Surrogate-model predictions for known or invented materials (not calculations).

Crystal & Space group & Case & Method & Remark & Result \\
\hline
SrO & Fm-3m & C on O's site, in the growth that favours it most & ML-r2SCAN with HSE06 band edges & further charges may be stable & formation energy with Fermi level in mid gap 3.24 eV \\
O8SiTi3 & C222, No. 21 & Nb at the Ti position & an ML model of the study of a defect (r2SCAN, against HSE06's band edges) & further charges may be stable & defect's formation energy in mid-gap, under the growth that favours it -0.69 eV \\
indium gallium oxide InGaO3 & R-3, No. 148 & In-on-Ga antisite, growth conditions giving the lowest defect formation energy & ML-r2SCAN with HSE06 band edges & further charges may be stable & formation energy with Fermi level in mid gap 0.30 eV \\
O6Se2Sn & P21/c, No. 14 & C at the O position, growth conditions giving the lowest defect formation energy & ML-r2SCAN with HSE06 band edges & further charges may be stable & formation energy with Fermi level in mid gap 5.60 eV \\
gadolinium cadmium selenide Gd2CdSe4 & Fd-3m, No. 227 & Cu at the Se position, growth conditions giving the lowest defect formation energy & ML-r2SCAN+rVV10 with HSE06 band edges & further charges may be stable & formation energy with Fermi level in mid gap 1.36 eV \\
calcium zirconium oxide CaZrO3 & R-3, No. 148 & O-on-Zr antisite, growth conditions giving the lowest defect formation energy & ML-r2SCAN with HSE06 band edges & further charges may be stable & formation energy with Fermi level in mid gap 4.32 eV \\
ZnZrTa2O8 & P2 & Zr on Ta's site, in the growth that favours it most & ML-r2SCAN with HSE06 band edges & further charges may be stable & formation energy with Fermi level in mid gap 0.11 eV \\
triclinic BiNbO4 & - & F interstitial defect & an ML model of the study of a defect (r2SCAN, against HSE06's band edges, with one trapped carrier's self-interaction removed) & further charges may be stable & defect's formation energy in mid-gap, under the growth that favours it 0.87 eV \\